Output of a DFT surrogate for possibly hypothetical materials (not simulated directly)

Rh$_{5}$OF$_{5}$ [C2/m]
functional: ML-HSE06
predicted electronic band gap: 0.0 eV

Li$_{4}$TiSe$_{4}$ [P4$_{2}$/nmc]
functional: ML-HSE06
predicted electronic band gap: 3.0 eV

HgCd$_{3}$Te$_{4}$ [P$\bar{4}$3m]
functional: ML-DD-RSH-CAM with spin-orbit coupling
predicted electronic band gap: 1.1 eV

KSrAgS$_{2}$ [P$\bar{1}$]
functional: ML-HSE06
predicted electronic band gap: 2.6 eV

Ga$_{2}$SeS [R3m]
functional: ML-HSE06
predicted electronic band gap: 2.1 eV

BaLaCrHfO$_{6}$ [F$\bar{4}$3m]
functional: ML-HSE06
predicted electronic band gap: 4.3 eV

LaZrO$_{2}$N [Pnma]
functional: ML-DD-r²SCANH with spin-orbit coupling
predicted electronic band gap: 3.0 eV

C$_{14}$H$_{14}$ClN$_{2}$O$_{5}$S$_{2}$ [C2/c]
functional: ML-HSE06
predicted electronic band gap: 2.9 eV